| formula | functional | remark | E_form [eV/atom] |
|---|---|---|---|
| amorphous Y57Nb43 at 1.715 g/cm³ | ML-r²SCAN+rVV10 | a learned potential made the glass | 0.31 |
| amorphous Sn63Si37 oxide | ML-r²SCAN+rVV10 | a learned potential made the glass | -2.13 |
| a-Na32.7W12.7O54.5 | ML-r²SCAN+rVV10 | a learned potential made the glass | -2.19 |
| WTaB amorphous alloy (atomic ratio W:Ta:B = 54:25:21) | ML-r2SCAN meta-GGA | a learned potential made the glass | 0.08 |